These notes report only estimates from a machine-learned model of what the named methods would give, not calculations or measurements. Some random noise has been added.

System: the Al-on-Si substitution at the interface that SiGe(110) forms with Sc3Si5 (AlB2 type with ordered vacancies) (remark: an idealized interface); functional: estimated r2SCAN; solute segregation energy (energy with the dopant at its preferred interface site less that with it in the semiconductor): -0.8 eV.
For the Sn_Si substitutional defect where YPb2 meets Si(111) (remark: an idealized interface), estimated r2SCAN gives the segregation energy per atom (most stable interface position minus a position inside the semiconductor) as -0.5 eV.
If estimated r2SCAN is used for TaGe2 on Si(110) with a single B atom replacing Si at the interface (remark: an idealized interface), the resulting segregation energy (final minus initial energy as the dopant leaves the semiconductor interior for the best interface site) is -0.4 eV.
When the Ni interstitial at the Ta/SiGe(110) interface (remark: an idealized interface) is treated with estimated r2SCAN, the segregation energy (energy change on moving the dopant from inside the semiconductor to its most stable interface site) is -1.9 eV.
For the bulk-to-interface segregation energy for a single Fe interstitial at the buried interface of ZrRu-covered Ge(111) (remark: an idealized interface), the estimated r2SCAN value is about -3.82 eV.
Modelling one Pt atom in an interstitial position at the boundary between Si(001) and a film of Ti3Sb (remark: an idealized interface) with estimated r2SCAN, one finds that the dopant segregation energy (best interface site relative to the semiconductor interior, negative if the interface is preferred) is about -2.4 eV.
The value we adopt for the estimated r2SCAN segregation energy per dopant atom of one Cu atom in an interstitial position at the Si(110) face beneath a layer of BaGe6 (relaxed from COD 4341768) (remark: an idealized interface) is -1.1 eV.
Estimated r2SCAN puts the segregation energy (dopant energy at the best interface site minus that inside the semiconductor) for interstitial O at the Si(110) face beneath a layer of NiP3 (remark: an idealized interface) at -0.34 eV.
